Crystal  Space group  System  Theory  Result
Cs4Mg3Cl10  I4/mmm  -  ML-r²SCAN+rVV10  m$_h$* (DOS) 7 m_e
aluminum niobate  Cm  (010) face  ML-r2SCAN  occupied surface-state level above the bulk VBM 0.52 eV
CaIr$_2$  P6$_3$/mmc  -  ML-r2SCAN  real dielectric function ε$_1$(633 nm) -7
RhAg$_5$  Pmma  -  ML-r2SCAN  R at λ = 450 nm 60 %